Estimates for ideal, clean interfaces

K3Sb (0001)/BaTe2 (101)
functional: ML-r2SCAN+rVV10
interface separation energy: 0.75 J m⁻²